Formula  Symmetry  Method  Remark  Result
Ag(001) on top of K-terminated KMgF3(001) (cubic perovskite type)  -  ML-r2SCAN+rVV10  -  interlayer distance at the interface 3.13 angstrom
Ni(111) on top of S-terminated Ti2SC(0001) (211 MAX type)  -  ML-r2SCAN+rVV10  this method failed a lab check  contact angle 89 °
AgBiLa2  P4/mmm  ML-r2SCAN+rVV10  -  cohesive energy Ec 4.22 eV per atom
Ba3Sb4Sc2  C2/c  ML-r2SCAN+rVV10 shifted to the HSE06 gap  -  refractive index n (λ = 589 nm) 3.73